KNbVCrO7 (space group P2/c), (210) surface | ML-r²SCAN+U | estimated gap at face 1.34 eV
orthorhombic SiS$_2$(100) surface (space group No. 72) | ML-r²SCAN+rVV10 | estimated gap at face 3.07 eV
SrBiCuS3 (space group P21/m), (210) surface | ML-r²SCAN | estimated gap at face 1.04 eV
Y2O2S (space group Imm2), (010) surface | ML-r²SCAN+rVV10 | estimated gap at face 3.09 eV
orthorhombic CsAgBr$_2$(010) surface (space group No. 63) | ML-r²SCAN+rVV10 | estimated gap at face 2.53 eV
monoclinic Rb$_3$NbF$_7$(010) surface (space group No. 8) | ML-r²SCAN | estimated gap at face 0.82 eV
triclinic Na$_2$SbAsSe$_4$(100) surface (space group No. 2) | ML-r²SCAN+rVV10 | estimated gap at face 1.21 eV
rhombohedral GdCuO$_2$(10$\bar{1}$1) surface (space group No. 166) | ML-r²SCAN | estimated gap at face 1.62 eV